Within ML-r2SCAN, Mg₃Ga₉As₁₁ [No. 160] is found to have an electron effective mass along c of 0.086 m_e. Within ML-r2SCAN, Cs₂TiF₆ [No. 150] is found to have a heat capacity per unit mass at constant volume and 298 K of 0.456 J/g·K.